Machine-learning estimates, not calculations

Compound  Functional  Remark  Result
film of cubic BN(110) on cubic Ca2Ta2O7(100)  ML-estimated r2SCAN+rVV10  -  work of separation (WoS) 1.29 J/m²
film of hexagonal YSi2(10-10) on orthorhombic Zn2SnO4(001) [spinel (100)]  ML-estimated r2SCAN+rVV10  this method failed a lab check: work of separation  work of separation (WoS) 1.54 J/m²
film of cubic Al(100) on orthorhombic PtGe2(101)  ML-estimated r2SCAN+rVV10  -  work of separation (WoS) 2.27 J/m²
film of orthorhombic Ru5Si3(110) on tetragonal BAsO4(100)  ML-estimated r2SCAN+rVV10  this method failed a lab check: work of separation  work of separation (WoS) 1.19 J/m²
film of trigonal Sc2C(0001) on cubic LiTl(111)  ML-estimated r2SCAN+rVV10  -  work of separation (WoS) 1.96 J/m²
Hf(0001)/Nb-ended 211 MAX-type Nb2AlC(0001) interface  ML-estimated r2SCAN+rVV10  this method has passed no lab check, and failed one on pairs that react  interfacial cleavage energy 4.66 J/m²
film of rhombohedral AgScO2(0001) on cubic Cs2SnCl6(111)  ML-estimated r2SCAN+rVV10  -  work of separation (WoS) 0.74 J/m²
film of tetragonal TiAl(001) on trigonal ZrTe2(0001)  ML-estimated r2SCAN+rVV10  -  work of separation (WoS) 2.02 J/m²
F-43m GaN(110) on F-43m AlSb(110)  ML-estimated r2SCAN+rVV10  -  work of separation (WoS) 1.54 J/m²
Cu(001)/matlockite-type LaOBr(001) interface  ML-estimated r2SCAN+rVV10  this method failed a lab check: a work of adhesion's change between two substrates  interfacial cleavage energy 0.45 J/m²
film of tetragonal ZrS(001) on cubic ScSb(100)  ML-estimated r2SCAN+rVV10  -  work of separation (WoS) 0.67 J/m²
film of hexagonal NbN(10-12) on orthorhombic AuSn4(010)  ML-estimated r2SCAN+rVV10  -  work of separation (WoS) 2.81 J/m²
film of cubic PdAs2(111) on rhombohedral MoS2(0001)  ML-estimated r2SCAN+rVV10  this method failed a lab check: work of separation  work of separation (WoS) 0.83 J/m²
film of orthorhombic TaB(010) on rhombohedral Th3N4(0001)  ML-estimated r2SCAN+rVV10  this method failed a lab check: work of separation  work of separation (WoS) 3.52 J/m²
film of hexagonal Ti5Si3(10-10) on orthorhombic TiSi(110)  ML-estimated r2SCAN+rVV10  -  work of separation (WoS) 4.33 J/m²
film of tetragonal Ca2ZnN2(001) on cubic Cu3VSe4(100)  ML-estimated r2SCAN+rVV10  -  work of separation (WoS) 1.14 J/m²
P63/mmc Be(0001) on Pm-3m ScAl3(110)  ML-estimated r2SCAN+rVV10  -  work of separation (WoS) 2.41 J/m²
film of orthorhombic PtGe2(101) on cubic Ag(110)  ML-estimated r2SCAN+rVV10  -  work of separation (WoS) 1.83 J/m²
P-31m Ta2N(11-2-1) on P42/nmc HfO2(001)  ML-estimated r2SCAN+rVV10  this method failed a lab check: work of separation  work of separation (WoS) 1.98 J/m²
film of cubic V3Ge(100) on cubic HfRu(100)  ML-estimated r2SCAN+rVV10  -  work of separation (WoS) 5.39 J/m²
Os(0001)/rhombohedral MoB2-type MoB2(01−12) interface  ML-estimated r2SCAN+rVV10  this method has passed no lab check, and failed one on pairs that react  interfacial cleavage energy 4.07 J/m²
film of rhombohedral SrSn2As2(0001) on cubic TmMg(100)  ML-estimated r2SCAN+rVV10  -  work of separation (WoS) 1.98 J/m²
film of cubic LiF(100) on rhombohedral KDyS2(10-14)  ML-estimated r2SCAN+rVV10  -  work of separation (WoS) 0.48 J/m²
film of cubic SrMg(110) on hexagonal Hf2S(0001)  ML-estimated r2SCAN+rVV10  -  work of separation (WoS) 2.39 J/m²
film of hexagonal ZrNi3(0001) on hexagonal Ta2AlC(0001)  ML-estimated r2SCAN+rVV10  -  work of separation (WoS) 5.02 J/m²
film of tetragonal Ba2ZnN2(110) on orthorhombic Ba2ZnSb2(110)  ML-estimated r2SCAN+rVV10  -  work of separation (WoS) 0.55 J/m²
film of monoclinic SrAl4O7(100) on tetragonal InPS4(100)  ML-estimated r2SCAN+rVV10  -  work of separation (WoS) 0.71 J/m²
film of orthorhombic PtSi(101) on trigonal CuScS2(11-20)  ML-estimated r2SCAN+rVV10  this method failed a lab check: work of separation  work of separation (WoS) 1.22 J/m²
film of rhombohedral Ba3Nb2O8(0001) on rhombohedral Ba3As2O8(0001)  ML-estimated r2SCAN+rVV10  -  work of separation (WoS) 1.46 J/m²
film of hexagonal Ru7B3(11-20) on orthorhombic Pd3S(001)  ML-estimated r2SCAN+rVV10  -  work of separation (WoS) 3.7 J/m²
film of cubic LaCd(100) on hexagonal TaSi2(10-10)  ML-estimated r2SCAN+rVV10  -  work of separation (WoS) 3.32 J/m²
film of hexagonal Mg(10-10) on hexagonal TaB2(10-11)  ML-estimated r2SCAN+rVV10  -  work of separation (WoS) 1.85 J/m²